Surrogate-model predictions

Calculations on Fd-3m LaNi2(100) on I4/mcm Co2B(211) with ML-estimated r2SCAN+rVV10 yield a work of separation of 3.57 J/m².
With ML-estimated r2SCAN+rVV10, we obtain for Zr5Al3C(10-10) on YZn(110) a work of separation of 2.55 J/m².
Calculations on the MgSiN2(100)/Ag(001) interface with ML-estimated r2SCAN+rVV10 (remark: this method failed its lab check) yield a work of separation of 1.3 J/m².
Calculations on NbAs(103) on TlInS2(0001) with ML-estimated r2SCAN+rVV10 (remark: this method failed a lab check: work of separation) yield a work of separation of 0.53 J/m².
Calculations on GeAsSe(001) on B(01-12) with ML-estimated r2SCAN+rVV10 yield a work of separation of 2.24 J/m².
Calculations on the MgAl2O4(001)/Os(0001) interface with ML-estimated r2SCAN+rVV10 (remark: this method failed a lab check: a work of adhesion's change between two substrates) yield a work of separation of 0.9 J/m².
With ML-estimated r2SCAN+rVV10, we obtain for LiPd(0001) on LaNbO4(110) (remark: this method failed a lab check: work of separation) a work of separation of 0.93 J/m².
With ML-estimated r2SCAN+rVV10, we obtain for Fd-3m NdPt2(110) on Pm-3m AuZn(110) a work of separation of 2.8 J/m².
Calculations on I41/a SrMoO4(001) on Cmcm InPO4(011) with ML-estimated r2SCAN+rVV10 yield a work of separation of 1.17 J/m².
Calculations on Pm-3m NdHg(100) on P63/mmc Mg(0001) with ML-estimated r2SCAN+rVV10 yield a work of separation of 1.52 J/m².
Calculations on RuSb2(110) on rhombohedral LaAlO3(11-20) with ML-estimated r2SCAN+rVV10 yield a work of separation of 0.67 J/m².
With ML-estimated r2SCAN+rVV10, we obtain for Na(100) on Ba2Bi2O5(011) (remark: this method failed a lab check: work of separation) a work of separation of 0.86 J/m².
Calculations on P63/mmc Mo2GaC(0001) on Fd-3m MgCu2(100) with ML-estimated r2SCAN+rVV10 yield a work of separation of 3.51 J/m².
Calculations on Zr2Ni(110) on SnS(100) with ML-estimated r2SCAN+rVV10 (remark: this method failed a lab check: work of separation) yield a work of separation of 2.41 J/m².
With ML-estimated r2SCAN+rVV10, we obtain for Hf2Ge(101) on Cu(111) a work of separation of 3.18 J/m².
Calculations on Ta4AlC3(0001) on VRh3(100) with ML-estimated r2SCAN+rVV10 yield a work of separation of 5.81 J/m².
Calculations on Pm-3m TiRu(110) on Cmc21 Ge2ON2(110) with ML-estimated r2SCAN+rVV10 (remark: this method failed a lab check: work of separation) yield a work of separation of 2.99 J/m².
Calculations on ε-GaSe(0001) on BaTiSi3O9(0001) with ML-estimated r2SCAN+rVV10 yield a work of separation of 0.3 J/m².
With ML-estimated r2SCAN+rVV10, we obtain for AlAs(110) on LaInO3(110) a work of separation of 1.54 J/m².
With ML-estimated r2SCAN+rVV10, we obtain for NbC(100) on Mg2Si(111) (remark: this method failed a lab check: work of separation) a work of separation of 1.05 J/m².
Calculations on SnSe(100) [Pnma] on AgInTe2(110) with ML-estimated r2SCAN+rVV10 yield a work of separation of 0.27 J/m².
With ML-estimated r2SCAN+rVV10, we obtain for ThTe(110) on HfSi(110) a work of separation of 2.06 J/m².
With ML-estimated r2SCAN+rVV10, we obtain for Ta2Ni(211) on NiSi2(111) a work of separation of 4.14 J/m².
Calculations on CoPt(001) on ThNi2(10-11) with ML-estimated r2SCAN+rVV10 yield a work of separation of 4.12 J/m².
Calculations on FeNi3(100) on PdHg(111) with ML-estimated r2SCAN+rVV10 yield a work of separation of 3.04 J/m².
With ML-estimated r2SCAN+rVV10, we obtain for YAg(110) on Ta2N(10-10) a work of separation of 2.86 J/m².
With ML-estimated r2SCAN+rVV10, we obtain for MnPt(110) on Sr2Sn(001) (remark: this method failed a lab check: work of separation) a work of separation of 1.93 J/m².
Calculations on PdGe(011) on MoSi2(101) with ML-estimated r2SCAN+rVV10 yield a work of separation of 2.27 J/m².
Calculations on ZrRu(100) on AgAlTe2(110) with ML-estimated r2SCAN+rVV10 (remark: this method failed a lab check: work of separation) yield a work of separation of 2.68 J/m².
With ML-estimated r2SCAN+rVV10, we obtain for TaN(10-11) [P-6m2] on YbIn(110) a work of separation of 2.85 J/m².
With ML-estimated r2SCAN+rVV10, we obtain for Mo3Al2C(100) on Bi2MgO6(100) (remark: this method failed a lab check: work of separation) a work of separation of 4.77 J/m².
With ML-estimated r2SCAN+rVV10, we obtain for the CdF2(110)/Sb(0001) interface (remark: this method failed a lab check: a work of adhesion's change between two substrates) a work of separation of 0.54 J/m².